Task: estimate the ML-r²SCAN result for AgAs₂ [P2₁/c].
Answer: static dielectric constant 17.6

Task: estimate the ML-r²SCAN result for CdGa₂Te₄ [P4̄2m].
Answer: static dielectric constant 11.9

Q: What does ML-r2SCAN and r2SCAN+rVV10 give for Na15V3Se20 [I-43m]?
A: The static dielectric constant is 9.9.

Task: estimate the ML-r2SCANh result for Tc₃TiTe₄O₁₂ [Pm].
Answer: static dielectric constant 17.7

Q: What does ML-r²SCAN give for CsNaTiO₃ [Cmcm]?
A: The static dielectric constant is 10.9.

Task: estimate the ML-r2SCAN and r2SCAN+rVV10 result for Mg₄O₃Se [P4̄3m].
Answer: static dielectric constant 6.6

Q: What does ML-r2SCAN and r2SCAN+rVV10 give for Sc2MgSe4 [Fd-3m]?
A: The static dielectric constant is 14.2.

Q: What does ML-PBE0 give for MgSc₂ZnF₁₀ [Cm]?
A: The static dielectric constant is 7.1.

Task: estimate the ML-r²SCAN result for MgCuPt₂O₆ [Cmmm].
Answer: static dielectric constant 12.3

Task: estimate the ML-r2SCAN, with HSE06's ε∞ result for Li2Ta2OSeF8 [P4/n].
Answer: static dielectric constant 6.31

Q: What does ML-r²SCAN give for CdGa₂Se₄ [I4̄]?
A: The static dielectric constant is 9.8.

Q: What does ML-HSE give for Sr₂Ge₇O₁₆ [P4̄b2]?
A: The static dielectric constant is 10.1.

Task: estimate the ML-r²SCAN result for As₂P₉ [C2/c].
Answer: static dielectric constant 8.6

Q: What does ML-r2SCAN and r2SCAN+rVV10 give for Al₇Te₁₀ [R32]?
A: The static dielectric constant is 9.4.

Task: estimate the ML-r²SCAN result for LiGd₂HI₄ [Pmma].
Answer: static dielectric constant 11.8

Q: What does ML-r²SCAN give for N-phase NaNbO₃?
A: The static dielectric constant is 40.1.